Surrogate-model predictions for possibly hypothetical materials (not calculations)

formula & space group & method & remark & result \\
\hline
In0.125Al0.4375Ga0.4375As/germanium heterojunction on a (001) GaAs substrate & - & ML-HSE06 + spin-orbit coupling & this method failed a lab check & CBM of the second layer relative to the first layer -0.2 eV \\
Ru(0001) on SrO-ended SrTiO3(001) (cubic perovskite structure) & - & ML-r2SCAN+rVV10 & this method failed a lab check & separation work 0.9 J/m2 \\
P-1 HZO(001) [baddeleyite (001)] covered by P-6m2 gallium selenide (0001) & - & ML-r2SCAN+rVV10 with HSE06 band edges & - & VBM of the film relative to the substrate 2.5 eV \\
Sr8CrBi3F8 & P2 & ML-r2SCAN & - & rigidity modulus 23 GPa \\